Predictions of a model fitted to DFT:

ML-DFT (r2SCAN) predicts that the (001) surface of AlTa3O9 (space group P1) has a surface energy σ of 0.98 J/m^2.